Estimated by a model fitted to DFT

Crystal	Theory	Remark	Work of separation [J/m^2]
NdSb(100)/WSi2(001)	ML-estimated r²SCAN+rVV10	-	1.96
YbHg(110)/InGaSb2(100) [zincblende (110)]	ML-estimated r²SCAN+rVV10	this method failed a lab check: work of separation	1.51